Machine-learning estimates, not calculations

We ran ML-estimated HSE06 on Ga on Si's site next to I on C's site in 4H-SiC in P63mc (remark: shallow levels aren't counted) and found that its transition level below conduction band (+1/0) is 0.75 eV. We ran ML-predicted HSE06 on C on Ga's site next to interstitial Ga in wurtzite GaN in P63mc and found that its binding energy (positive if they attract) (C_Ga(+1) + Ga_i(+1) → C_Ga–Ga_i(+2)) is 3.26 eV. We ran ML-estimated HSE06 on a missing oxygen atom adjacent to the iron interstitial (v_O–Fe_i) in cubic Sc2O3 in Ia-3 (remark: shallow levels aren't counted) and found that its transition level above valence band (-1/-2) is 5.55 eV. We ran ML-HSE06 on Hf migration by the interstitial mechanism in In2O3 in Ia-3 (bixbyite, charge +2) and found that its migration barrier is 1.96 eV. We ran ML-predicted HSE06 on a carbon atom occupying an oxygen lattice site adjacent to the carbon interstitial (C_O–C_i) in cuprite (Cu2O) and found that its binding energy (positive if they attract) (C_O(0) + C_i(+1) → C_O–C_i(+1)) is 2.9 eV. We ran ML-predicted HSE06 on P on Al's site next to interstitial Mn in alpha-Al2O3 in R-3c (remark: shallow levels aren't counted) and found that its transition level below conduction band (+5/+4) is 7.22 eV. We ran ML-predicted HSE06 on Mg on Si's site next to interstitial O in alpha-quartz SiO2 in P3221 and found that its binding energy (positive if they attract) (Mg_Si(-2) + O_i(-2) → Mg_Si–O_i(-4)) is -2.44 eV. When migration of the zirconium interstitial in indium phosphide InP (neutral) is calculated with ML-r2SCAN, the migration barrier is 1.35 eV. When interstitial Co next to interstitial F in monoclinic HfO2 in P21/c is calculated with ML-HSE06, the binding energy (positive if they attract) (Co_i(+2) + F_i(-1) → Co_i–F_i(+1)) is 0.79 eV. When a tantalum atom occupying a silicon lattice site adjacent to the sodium interstitial (Ta_Si–Na_i) in zircon (ZrSiO4) is calculated with ML-predicted HSE06 (remark: shallow levels aren't counted), the transition level above valence band (0/-2) is 5.85 eV. When Al on C's site next to Ga on C's site in C in Fd-3m is calculated with ML-HSE06 (remark: shallow levels aren't counted), the transition level above valence band (+1/0) is 0.74 eV. We ran ML-estimated HSE06 on a chlorine atom occupying a nitrogen lattice site adjacent to the hydrogen interstitial (Cl_N–H_i) in aluminum nitride AlN and found that its binding energy (positive if they attract) (between neutral defects) is 3.51 eV. We ran ML-HSE06 on a lithium atom occupying a gallium lattice site adjacent to a missing phosphorus atom (Li_Ga–v_P) in gallium phosphide GaP and found that its binding energy (positive if they attract) (Li_Ga(0) + v_P(+1) → Li_Ga–v_P(+1)) is 2.42 eV. When a magnesium atom occupying an indium lattice site adjacent to a zinc atom occupying an indium lattice site (Mg_In–Zn_In) in CuAu-type In0.5Ga0.5As (an ordered alloy) is calculated with ML-HSE06, the binding energy (positive if they attract) (between neutral defects) is -0.13 eV. When a tellurium atom occupying an oxygen lattice site adjacent to interstitial oxygen (Te_O–O_i) in monoclinic Ga2O3 is calculated with ML-HSE06, the binding energy (positive if they attract) (between neutral defects) is 0.62 eV. We ran ML-HSE06 on a silver atom occupying a zirconium lattice site adjacent to a beryllium atom occupying a zirconium lattice site (Ag_Zr–Be_Zr) in monoclinic ZrO2 and found that its binding energy (positive if they attract) (Ag_Zr(-1) + Be_Zr(0) → Ag_Zr–Be_Zr(-1)) is 1.43 eV.